Approximate values from a learned model (not first-principles results)

formula  symmetry  theory  result
lutetium hafnium sulfide Lu4Hf3S12  C2/m, monoclinic  ML-r2SCAN meta-GGA  electronic permittivity by r2SCAN 6.2
Sr2Zn2BrF7  P21/m, monoclinic  ML-HSE06, on the structure from r2SCAN  electronic permittivity in HSE06 2.4
indium gallium selenide In3GaSe4  P21/m, monoclinic  ML-r2SCAN meta-GGA  electronic permittivity by r2SCAN 9
potassium silver tin sulfide K2Ag2SnS4  C2/c, monoclinic  ML-r2SCAN meta-GGA  electronic permittivity 4.8
BaSi4O9  P42/mnm, tetragonal  ML-r2SCAN meta-GGA  electronic permittivity 2.9
Ba2InOsO6  Fm-3m  ML-r2SCAN and HSE06  electronic permittivity 4.9
Cs3HI2  P-3m1  ML-r2SCAN and r2SCAN+rVV10  electronic permittivity 2.8
Lu2CuAgMo4O16  Pnna, orthorhombic  ML-r2SCAN meta-GGA  electronic permittivity by r2SCAN 5.3